Calculated results with some random noise added

At the approximate hybrid DFT (HSE06) level, Mg on Hf's site next to interstitial F in monoclinic HfO2 (space group P21/c) (remark: Mg_Hf–F_i(-1) can rearrange into a lower defect; Mg_Hf–F_i can rearrange into a lower defect) shows a (-/3-) defect level below the bottom of the conduction band of 3.22 eV.